Surrogate-model predictions

* Im-3m Mo(100) on Fm-3m Li2O(111): surrogate r²SCAN+rVV10 (remark: this method failed a lab check: work of separation) work of separation 1.04 J m-2
* SnF4(001)/LiCl(100): surrogate r²SCAN+rVV10 work of separation 0.14 J m-2
* Rb3AuO(100)/K2HgO2(001): surrogate r²SCAN+rVV10 work of separation 0.37 J m-2
* Pm-3m ErMg(110) on Fm-3m Cs2SnCl6(110): surrogate r²SCAN+rVV10 (remark: this method failed a lab check: work of separation) work of separation 1.73 J m-2